Surrogate-model predictions

Ge on Al's site next to Li on Al's site in alpha-Al2O3 (R-3c) was studied in estimated HSE06, where its pairing energy ((Ge<sub>Al</sub>–Li<sub>Al</sub>)<sup>-</sup> formed from Ge<sub>Al</sub><sup>+</sup> + Li<sub>Al</sub><sup>2-</sup>, energy released on pairing) equals 1.18 eV.
Within ML-estimated HSE06, the (v<sub>C</sub> + F<sub>i</sub>) complex in 4H-SiC (remark: shallow levels aren't counted) is found to have a (0/−) CTL above the VBM of 2.34 eV.
Within ML-estimated HSE06, Sc on Al's site next to interstitial K in wurtzite AlN (P63mc) is found to have a pairing energy (Fermi energy at the conduction band edge, energy released on pairing) of 0.73 eV.
The (Mg<sub>Hf</sub> + O<sub>i</sub>) complex in monoclinic HfO<sub>2</sub> was studied in ML-HSE06 (remark: shallow levels aren't counted), where its (2−/4−) CTL below the CBM equals 2.65 eV.